AlZr2(PO4)3 (R-3c, #167), (01-12) surface plane, from the bulk band edges / ML-r2SCAN meta-GGA / ionisation energy 6.26 eV
amorphous SiO2/HfO2 gate stack with 75% In–25% Nd oxide dipole layer / ML-r2SCAN meta-GGA (remark: a learned potential made the glass; this method failed a lab check; the HfO2 is largely crystalline) / V_t shift -0.275 V